## melt-quenched amorphous S-P-Zr (11 at.% P and 6 at.% Zr, balance S)
ML-r2SCAN with HSE06's shift results
remark: a learned potential made the glass; this method failed a lab check
estimated band gap energy by the Tauc method: 2.25 eV

## monoclinic Au2FeRh6 (C2/m, #12)
ML-r²SCAN results
Drude plasma energy ħΩ_p: 3.52 eV

## monoclinic Ba2O8Si3 (P2_1, #4), neutral barium vacancy, Ba-rich regime
ML-r²SCAN results
formation enthalpy: 11.04 eV

## orthorhombic GaHf4N2Sc (Pmmn, #59), (001)-oriented surface
ML-r²SCAN results
work function φ: 3.41 eV